Values estimated by a neural network (not simulated directly).

Calculations on triclinic Cu(SeON)₂ [P-1, #2] with ML-r2SCAN+rVV10 yield a Poisson ratio of 0.261.
Calculations on Cd₂GeAs₄ (100)/Hf₂N₂S (0001) with ML-r2SCAN+rVV10 with HSE06 band edges yield a conduction offset (film less substrate) of 0.00 eV.